Source of all values: a machine-learned model estimating the named method's output, not calculations or measurements. Some random noise has been added.

In the ML-estimated HSE06 description of aluminum-site vanadium next to gold in an interstitial position in θ-alumina (C2/m), the binding energy (positive if they attract) (between neutral defects) is 3.0 eV.
The short answer is that the ML-estimated HSE06 E_bind (positive = bound) for neutral defects for Ca on Ge's site next to Re on Si's site in zinc-blende SiGe (F-43m, an ordered alloy) is about 2.05 eV.
Question: For interstitial Hf at the interface between PtGa2 and Ge(111) (remark: an idealized interface), what is the interfacial segregation energy (energy at the preferred interface site, taking the semiconductor interior as zero) in ML-estimated r2SCAN? Answer: -3.3 eV.
We consider the Ga_Ge-B_i complex in diamond-cubic germanium, for which the ML-estimated HSE06 binding energy (positive if they attract) (between neutral defects) is 1.2 eV.
Evaluating the association energy (neutral defects, > 0 is attractive) for Zn in an interstitial position adjacent to a Zn dopant on a Si site (Znᵢ–Zn_{Si}) in β-Si₃N₄ with ML-estimated HSE06 gives about 5.5 eV.
With ML-estimated HSE06, the binding energy for neutral pair from neutral constituents (positive = bound) for a tantalum–silicon defect pair (Ta_Ti–Si_O) in anatase TiO2 is about 0.5 eV.
The predicted binding energy (positive if they attract) (between neutral defects) for the O–Nb complex (O(Te)–Nb(Zn)) in cubic ZnTe, using ML-estimated HSE06, is 1.50 eV.
System: V3Si on Si(110) with the Sc interstitial at the interface (remark: an idealized interface); functional: ML-estimated r2SCAN; interface segregation energy: -2.1 eV.
Within the ML-estimated HSE06 approximation, the neutral-interstitial binding energy for the dopant-decorated vacancy GaV in silicon-I with a single Cl interstitial attached takes the value about 4.22 eV.
The predicted binding energy for neutral defects (energy released on pairing) for the Cl interstitial next to a Fe substitutional on Si in zinc-blende SiC, using ML-estimated HSE06, is 2.2 eV.
Entry for the CoAl(110)/MgO(001) boundary decorated with N at 1/2 monolayer coverage (remark: not checked against measurements): ML-estimated r2SCAN relaxed adhesion energy (work per area to split the interface, minimized over which surface keeps the impurity) = about 1.1 J/m^2.
The ML-estimated r2SCAN number for the impurity-modified work of separation of Pt(111) bonded to Ga-terminated Ti2GaC(0001) with 3.5e14 atoms/cm² of Si in between (remark: not checked against measurements) is 2.97 J/m^2.
Checked the ML-estimated HSE06 binding energy for neutral defects (> 0 is attractive) for As on Si's site next to P on Si's site in zinc-blende SiGe (F-43m, an ordered alloy) and got 0.35 eV.
